Read every value below as a machine-learned estimate of what the stated method would give, not as a calculation or measurement. Some random noise has been added.

In the case of Sn on a host lattice site at the interface that SiGe(001) forms with amorphous Ti₀.₆Zn₀.₄O₁.₆ (remark: an idealized interface; a learned potential made the glass), the segregation energy (final minus initial energy as the dopant leaves the semiconductor interior for the best interface site) from ML-DFT (r2SCAN) is 0.19 eV.
If ML-DFT (r2SCAN) is used for an extra Cu atom between lattice sites at the interface between Hf and Si(110) (remark: an idealized interface), the resulting bulk-to-interface segregation energy is -1.71 eV.
Estimated segregation energy (final minus initial energy as the dopant leaves the semiconductor interior for the best interface site) for N at an interstitial site located at the Si(111)/TiNi₂Ga (relaxed from COD 1522461) boundary (remark: an idealized interface) (ML-DFT (r2SCAN)): about -0.21 eV.
What does ML-DFT (r2SCAN) give for the best-site segregation energy of the Cr interstitial at the interface that Si(111) forms with Lu (remark: an idealized interface)? -2.6 eV.
ML-DFT (r2SCAN) predicts the dopant segregation energy for the Mg_Si substitutional defect at the boundary between Si(001) and a film of NiGa (remark: an idealized interface) to be -4.0 eV.
For the interfacial segregation energy (energy at the preferred interface site, taking the semiconductor interior as zero) for a single Be atom replacing Si at the junction of Nb₃Ge and SiGe(110) (remark: an idealized interface), the ML-DFT (r2SCAN) value is -1.5 eV.
For one Ag atom in an interstitial position at an interface site in the Y₅Si₃/Ge(001) stack (remark: an idealized interface), we find the ML-DFT (r2SCAN) segregation energy (best interface site versus semiconductor bulk, negative values favour pile-up) to be -3.5 eV.
We consider the W_i defect at the interface of WGe₂ on Si(110) (remark: an idealized interface), for which the ML-DFT (r2SCAN) interface segregation energy (lowest-energy interface site minus semiconductor bulk site) is -1.61 eV.
The solute segregation energy (energy with the dopant at its preferred interface site less that with it in the semiconductor) that ML-DFT (r2SCAN) assigns to interstitial Cr at the boundary between Si(001) and a film of amorphous In₀.₈Nb₀.₂O₁.₇ (remark: an idealized interface; a learned potential made the glass) is about 0.1 eV.
Using ML-DFT (r2SCAN), we find that the segregation energy (best interface site versus semiconductor bulk, negative values favour pile-up) for the Zn_Si substitutional defect at the interface that Si(111) forms with TiAl₂ (remark: an idealized interface) is about -2.4 eV.
ML-DFT (r2SCAN) puts the solute segregation energy (energy with the dopant at its preferred interface site less that with it in the semiconductor) for the HfGe/Si(111) heterointerface hosting one vanadium atom in an interstitial position (remark: an idealized interface) at about -3.1 eV.
[ML-DFT (r2SCAN)] The segregation energy (minimum dopant energy over interface sites minus its energy within the semiconductor) for interstitial Hf at the boundary between Si(111) and a film of Yb₃Ge₅ (AlB2 type with ordered vacancies) (remark: an idealized interface) is -0.9 eV.
The entry for interstitial B at the plane of contact between PdCu₃ and Si(111) (remark: an idealized interface) records the ML-DFT (r2SCAN) interfacial segregation energy (energy at the preferred interface site, taking the semiconductor interior as zero) as about -2.70 eV.
